Surrogate-model predictions for known or invented materials (not calculations)

When TlAcSe2O6 (R-3, No. 148) is calculated with ML-r2SCAN, the DOS effective mass m*_DOS (holes) is 3.49 m_0.